Estimated by a model fitted to DFT

[ML-predicted r2SCAN+rVV10] P6/mmm YCo5(11-21) on P63/mmc Tb(0001): interfacial work of separation = 3.73 J m-2
[ML-predicted r2SCAN+rVV10] cubic ZrC (100) on top of cubic Co2FeSi (110): interfacial work of separation = 3.43 J m-2
[ML-predicted r2SCAN+rVV10] Cmc21 Sr2Nb2O7(010) on P4/nmm LaSF(001): interfacial work of separation = 0.45 J m-2
[ML-predicted r2SCAN+rVV10] Pm-3m NdCd(100) on Fd-3m NdPt2(110): interfacial work of separation = 3.25 J m-2
[ML-predicted r2SCAN+rVV10] orthorhombic BaAg2 (011) on top of cubic Cs (110): interfacial work of separation = 0.4 J m-2
[ML-predicted r2SCAN+rVV10] Cmc21 Ge2ON2(010) on P63mc ZnO(10-10): interfacial work of separation = 2.55 J m-2
[ML-predicted r2SCAN+rVV10] cubic DyH2 (111) on top of cubic Au (110): interfacial work of separation = 2.46 J m-2
[ML-predicted r2SCAN+rVV10] hexagonal NbN (10-11) on top of hexagonal Co (0001): interfacial work of separation = 4.14 J m-2
[ML-predicted r2SCAN+rVV10] tetragonal InPS4 (100) on top of monoclinic Ga2O3 (100): interfacial work of separation = 0.25 J m-2
[ML-predicted r2SCAN+rVV10] cubic NdZn (100) on top of cubic LaRh2 (100): interfacial work of separation = 3.26 J m-2
[ML-predicted r2SCAN+rVV10] cubic KMgF3 (100) on top of orthorhombic Zn2SnO4 (001) [spinel (100)]: interfacial work of separation = 0.82 J m-2
[ML-predicted r2SCAN+rVV10] Fe (110)/VC (001) interface (remark: this method has passed no lab check, and failed one on pairs that react): interfacial work of separation = 3.73 J m-2
[ML-predicted r2SCAN+rVV10] hexagonal Co (0001) on top of cubic PtIn2 (111): interfacial work of separation = 2.09 J m-2
[ML-predicted r2SCAN+rVV10] rhombohedral NaTlO2 (10-14) on top of tetragonal PtS (101): interfacial work of separation = 1.09 J m-2
[ML-predicted r2SCAN+rVV10] Fm-3m Ir(110) on P63/mmc Ru(0001): interfacial work of separation = 5.23 J m-2
[ML-predicted r2SCAN+rVV10] tetragonal NbGa3 (001) on top of hexagonal LaGa2 (0001): interfacial work of separation = 2.51 J m-2